All values below are estimates from a machine-learned model of what the named method would give, not calculations or measurements. Some random noise has been added.

Entry for the Os(0001)/tetragonal zirconia-type HfO$_2$(101) boundary decorated with 1.3e15 atoms/cm² of N (remark: not checked against measurements): ML-predicted r2SCAN relaxed work of separation (cost per unit area of detaching the film, with the impurity on the more favourable face) = 0.1 J/m2.
The predicted interfacial work of separation for a layer of RuAl(110) on a substrate of baddeleyite-type ZrO$_2$(111) with 4.0 atoms of P per square nanometre sandwiched between them (remark: this method failed a lab check: a work of adhesion's change between two substrates), using ML-predicted r²SCAN+rVV10, is about 0.5 J/m2.
The ML-predicted r2SCAN data give the film-substrate work of separation (including relaxation, with the impurity remaining on the surface where it is more stable) for C54-type TiSi$_2$(001) coated with Na(110), with N at an areal density of 10.2 nm^-2 at the boundary (remark: not checked against measurements) as 1.08 J/m2.
In the case of the Na_i–Li_Ge pair in zinc blende Si0.5Ge0.5 (#216, ordered arrangement of the alloy atoms), the pairing energy (neutral defects, > 0 is attractive) from ML-predicted HSE06 is about 2.0 eV.
The table lists the ML-predicted HSE06 complex binding energy (neutral defects, energy cost of separating the pair) for a pair made of an interstitial copper atom and an interstitial molybdenum atom in wurtzite zinc oxide (P6₃mc, no. 186) as about 0.83 eV.
[ML-predicted HSE06] The binding energy E$_{b}$ (neutral pair from neutral constituents, > 0 is attractive) for W on Ge's site next to interstitial S in diamond-cubic Ge (Fd-3m) is 1.4 eV.
We report the ML-predicted HSE06 binding energy for the Ta-on-W substitution with Bi occupying one W site as its nearest neighbour in 1L-WS$_2$ (remark: all defects neutral) as about 0.8 eV.
Question: For one Bi atom in place of a host Si atom at the boundary between Si(001) and a film of Pt$_5$Ga$_3$ (remark: an idealized interface), what is the segregation energy in ML-predicted r2SCAN? Answer: about -0.9 eV.
The binding energy Eb for neutral defects (> 0 is attractive) obtained with ML-predicted HSE06 for Re on Ge's site next to interstitial Au in diamond-cubic Ge (Fd-3m) is 1.3 eV.
Note on a defect pair of a N-on-O substitution and a vacancy on the Zr sublattice in zirconium silicate (ZrSiO4) (I4_1/amd): binding energy (positive if they attract) (between neutral defects) with ML-predicted HSE06 is 3.3 eV.
